# Predictions of a model fitted to DFT for real and hypothetical materials (not calculations)

Calculations on GaAsSb (56.25% Sb)/Al₀.₇₅Ga₀.₂₅As₀.₅Sb₀.₅, strained to InP (001) with ML-HSE06 + SOC (remark: this method failed a lab check) yield a CBO (Al₀.₇₅Ga₀.₂₅As₀.₅Sb₀.₅ relative to GaAs₀.₄₃₇₅Sb₀.₅₆₂₅) of 0.44 eV.
With ML-HSE06 + SOC, we obtain for In₀.₁₂₅Ga₀.₈₇₅As₀.₁₈₇₅Sb₀.₈₁₂₅/InAlAs (50% In), strained to InP (001) (remark: this method failed a lab check) a CBO (In₀.₅Al₀.₅As relative to In₀.₁₂₅Ga₀.₈₇₅As₀.₁₈₇₅Sb₀.₈₁₂₅) of -0.13 eV.
With ML-HSE06 + SOC, we obtain for AlAs₀.₅P₀.₂₅Sb₀.₂₅/GaP, strained to GaAs (001) (remark: this method failed a lab check) a CBO (GaP relative to AlAs₀.₅P₀.₂₅Sb₀.₂₅) of 0.02 eV.
With ML-HSE06 + SOC, we obtain for AlAs/In₀.₅₆₂₅Ga₀.₄₃₇₅As₀.₃₁₂₅P₀.₆₈₇₅, strained to In₀.₅₆₂₅Ga₀.₄₃₇₅P (001) (remark: this method failed a lab check) a CBO (In₀.₅₆₂₅Ga₀.₄₃₇₅As₀.₃₁₂₅P₀.₆₈₇₅ relative to AlAs) of -0.21 eV.
With ML-HSE06 + SOC, we obtain for InGaAs (31.25% In)/AlSb, strained to InP (001) (remark: this method failed a lab check) a CBO (AlSb relative to In₀.₃₁₂₅Ga₀.₆₈₇₅As) of 0.82 eV.
Calculations on InAlAs (31.25% In)/Hg₀.₁₈₇₅Zn₀.₈₁₂₅Se₀.₈₇₅Te₀.₁₂₅, strained to Hg₀.₅₆₂₅Mg₀.₄₃₇₅S (001) with ML-HSE06 + SOC (remark: this method failed a lab check) yield a CBO (Hg₀.₁₈₇₅Zn₀.₈₁₂₅Se₀.₈₇₅Te₀.₁₂₅ relative to In₀.₃₁₂₅Al₀.₆₈₇₅As) of -0.65 eV.
With ML-HSE06 + SOC, we obtain for GaAsSb (31.25% Sb)/InGaAs (6.25% In), strained to GaP₀.₉₃₇₅Sb₀.₀₆₂₅ (001) (remark: this method failed a lab check) a CBO (In₀.₀₆₂₅Ga₀.₉₃₇₅As relative to GaAs₀.₆₈₇₅Sb₀.₃₁₂₅) of -0.02 eV.
With ML-HSE06 + SOC, we obtain for In0.3125Al0.5Ga0.1875As/In0.0625Ga0.9375As0.0625P0.9375 on GaAs(001) (remark: this method failed a lab check) a CBO (In₀.₀₆₂₅Ga₀.₉₃₇₅As₀.₀₆₂₅P₀.₉₃₇₅ relative to In₀.₃₁₂₅Al₀.₅Ga₀.₁₈₇₅As) of -0.08 eV.
Calculations on In₀.₅₆₂₅Al₀.₂₅Ga₀.₁₈₇₅As/Al₀.₃₇₅Ga₀.₆₂₅As₀.₈₇₅Sb₀.₁₂₅, strained to InAs (110) with ML-HSE06 + SOC (remark: this method failed a lab check) yield a CBO (Al₀.₃₇₅Ga₀.₆₂₅As₀.₈₇₅Sb₀.₁₂₅ relative to In₀.₅₆₂₅Al₀.₂₅Ga₀.₁₈₇₅As) of 0.17 eV.
Calculations on In₀.₇₅Ga₀.₂₅As₀.₁₈₇₅P₀.₈₁₂₅/Hg₀.₃₇₅Mg₀.₆₂₅S₀.₈₁₂₅Te₀.₁₈₇₅, strained to InP (001) with ML-HSE06 + SOC (remark: this method failed a lab check) yield a CBO (Hg₀.₃₇₅Mg₀.₆₂₅S₀.₈₁₂₅Te₀.₁₈₇₅ relative to In₀.₇₅Ga₀.₂₅As₀.₁₈₇₅P₀.₈₁₂₅) of -0.04 eV.
With ML-HSE06 + SOC, we obtain for AlP/SiGe (68.75% Ge), strained to Ge (110) (remark: this method failed a lab check) a CBO (Si₀.₃₁₂₅Ge₀.₆₈₇₅ relative to AlP) of 0.22 eV.
Calculations on SiGe (18.75% Ge)/SiGe (25% Ge), strained to ZnS₀.₅Se₀.₅ (110) with ML-HSE06 + SOC (remark: this method failed a lab check) yield a CBO (Si₀.₇₅Ge₀.₂₅ relative to Si₀.₈₁₂₅Ge₀.₁₈₇₅) of 0.03 eV.
With ML-HSE06 + SOC, we obtain for SiGe (84.375% Ge)/ZnTe, strained to ZnTe (001) (remark: this method failed a lab check) a CBO (ZnTe relative to Si₀.₁₅₆₂₅Ge₀.₈₄₃₇₅) of 1.21 eV.
With ML-HSE06 + SOC, we obtain for In₀.₅Al₀.₁₂₅Ga₀.₃₇₅As₀.₆₈₇₅P₀.₃₁₂₅/In₀.₈₁₂₅Al₀.₀₆₂₅Ga₀.₁₂₅P, strained to InP (001) (remark: this method failed a lab check) a CBO (In₀.₈₁₂₅Al₀.₀₆₂₅Ga₀.₁₂₅P relative to In₀.₅Al₀.₁₂₅Ga₀.₃₇₅As₀.₆₈₇₅P₀.₃₁₂₅) of 0.14 eV.
Calculations on ZnSeTe (43.75% Te)/In₀.₃₇₅Al₀.₄₃₇₅Ga₀.₁₈₇₅P, strained to GaAs (001) with ML-HSE06 + SOC (remark: this method failed a lab check) yield a CBO (In₀.₃₇₅Al₀.₄₃₇₅Ga₀.₁₈₇₅P relative to ZnSe₀.₅₆₂₅Te₀.₄₃₇₅) of -0.19 eV.
With ML-HSE06 + SOC, we obtain for InGaAs (12.5% In)/AlAsP (12.5% P), strained to AlAs₀.₉₃₇₅P₀.₀₆₂₅ (110) (remark: this method failed a lab check) a CBO (AlAs₀.₈₇₅P₀.₁₂₅ relative to In₀.₁₂₅Ga₀.₈₇₅As) of 0.16 eV.